Machine-learning estimates, not calculations

Q: What does estimated r2SCAN+rVV10 give for a film of cubic HgF2(111) on orthorhombic PbCl2(001)?
A: The work of separation is 0.47 J/m².

Q: What does estimated r2SCAN+rVV10 give for YTaO4(−111) (M′-fergusonite type) with a Li(110) overlayer (remark: this method failed a lab check: a work of adhesion's change between two substrates)?
A: The work of separation is 1.2 J/m².

Task: estimate the estimated r2SCAN+rVV10 result for P6/mmm TiB2(10-12) on R-3m CuGaO2(01-12) (remark: this method failed a lab check: work of separation).
Answer: work of separation 2.99 J/m²

Q: What does estimated r2SCAN+rVV10 give for P63/mmc RhTe(10-10) on P4/nmm BaZrN2(001) (remark: this method failed a lab check: work of separation)?
A: The work of separation is 0.64 J/m².

Task: estimate the estimated r2SCAN+rVV10 result for a film of tetragonal Hf3Ge2(110) on orthorhombic BaPd(111).
Answer: work of separation 2.37 J/m²

Task: estimate the estimated r2SCAN+rVV10 result for Pm-3m AuZn(100) on Fd-3m PrPt2(110).
Answer: work of separation 2.88 J/m²

Q: What does estimated r2SCAN+rVV10 give for a film of cubic LuPd(110) on tetragonal In(101)?
A: The work of separation is 1.84 J/m².

Task: estimate the estimated r2SCAN+rVV10 result for a film of cubic ZrC(100) on hexagonal NbGe2(10-10).
Answer: work of separation 2.41 J/m²

Task: estimate the estimated r2SCAN+rVV10 result for P-6m2 MoP(10-11) on Pm-3m PdCu3(110).
Answer: work of separation 3.17 J/m²

Task: estimate the estimated r2SCAN+rVV10 result for a film of orthorhombic YGe(010) on cubic InTe(110).
Answer: work of separation 1.47 J/m²

Q: What does estimated r2SCAN+rVV10 give for a film of hexagonal Hf5Si3(0001) on cubic Ge(111) (remark: this method failed a lab check: work of separation)?
A: The work of separation is 2.91 J/m².

Q: What does estimated r2SCAN+rVV10 give for a film of hexagonal LaZn5(0001) on orthorhombic BaPd(010)?
A: The work of separation is 1.59 J/m².

Q: What does estimated r2SCAN+rVV10 give for P-31m Li2ZrF6(10-11) on C2/c Y2SiO5(20-1)?
A: The work of separation is 1.28 J/m².

Q: What does estimated r2SCAN+rVV10 give for Ti-terminated Ti2AlN(0001) (211 MAX type) with a Ru(0001) overlayer (remark: this method has passed no lab check, and failed one on pairs that react)?
A: The work of separation is 5.89 J/m².

Q: What does estimated r2SCAN+rVV10 give for Sn-terminated Ti2SnC(0001) (211 MAX type) with a Pt(001) overlayer (remark: this method has passed no lab check, and failed one on pairs that react)?
A: The work of separation is 4.01 J/m².

Q: What does estimated r2SCAN+rVV10 give for a film of tetragonal MnIr(101) on cubic NbIr3(100)?
A: The work of separation is 5.21 J/m².

Task: estimate the estimated r2SCAN+rVV10 result for a film of TaN(10-11) [P-6m2] on tetragonal TaRu(110).
Answer: work of separation 4.85 J/m²

Task: estimate the estimated r2SCAN+rVV10 result for a film of cubic BAs(110) on cubic Ar(100).
Answer: work of separation 0.14 J/m²

Task: estimate the estimated r2SCAN+rVV10 result for a film of SiO2(001) [I-42d] on trigonal AlAsO4(01-12).
Answer: work of separation 2.28 J/m²

Task: estimate the estimated r2SCAN+rVV10 result for Cmcm Nb2B3(111) on Pm-3m TiRu(111).
Answer: work of separation 4.07 J/m²

Q: What does estimated r2SCAN+rVV10 give for a film of cubic VN(100) on rhombohedral Mo3Te4(01-12)?
A: The work of separation is 0.59 J/m².

Q: What does estimated r2SCAN+rVV10 give for Pnma Ni3B(010) on P6/mmm TiB2(0001)?
A: The work of separation is 5.98 J/m².

Task: estimate the estimated r2SCAN+rVV10 result for a film of cubic InTe(100) on cubic RbH(110) (remark: this method failed a lab check: work of separation).
Answer: work of separation 0.47 J/m²

Task: estimate the estimated r2SCAN+rVV10 result for ZrO2(100) (polar orthorhombic hafnia structure) with an Y(0001) overlayer (remark: this method failed a lab check: a work of adhesion's change between two substrates).
Answer: work of separation 2.48 J/m²

Task: estimate the estimated r2SCAN+rVV10 result for a film of cubic Co2MnSi(110) on cubic Co2FeAl(100).
Answer: work of separation 4.66 J/m²

Task: estimate the estimated r2SCAN+rVV10 result for I-42d CuBS2(101) on P2/c MgWO4(110).
Answer: work of separation 0.66 J/m²

Task: estimate the estimated r2SCAN+rVV10 result for P-3m1 MgBr2(0001) on Pnma BaI2(001).
Answer: work of separation 0.16 J/m²

Task: estimate the estimated r2SCAN+rVV10 result for a film of hexagonal PbI2(0001) [4H polytype] on orthorhombic YCuS2(100).
Answer: work of separation 0.25 J/m²

Task: estimate the estimated r2SCAN+rVV10 result for a film of cubic Mo(110) on tetragonal CuGaSe2(103) (remark: this method failed a lab check: work of separation).
Answer: work of separation 2.64 J/m²

Q: What does estimated r2SCAN+rVV10 give for a film of cubic ThGe(100) on orthorhombic InI(001) (remark: this method failed a lab check: work of separation)?
A: The work of separation is 0.69 J/m².

Q: What does estimated r2SCAN+rVV10 give for Pm-3m YB6(111) on P-6m2 MoC(11-20)?
A: The work of separation is 3.36 J/m².

Q: What does estimated r2SCAN+rVV10 give for a film of cubic VH2(111) on hexagonal Ti(0001)?
A: The work of separation is 4.24 J/m².